Surrogate-model predictions

The Fe interstitial immediately neighbouring W at a site normally held by In in In0.5Ga0.5As, with In and Ga in alternate (001) planes (the real alloy is mostly random) was studied in ML-predicted HSE06, where its binding energy evaluated at mid-gap equals 0.02 eV.